Surrogate-model predictions

[ML-r2SCAN] 3C-SiC, substitutional Bi on the C sublattice diffusing with a C vacancy, q = -1: diffusion barrier = 5.22 eV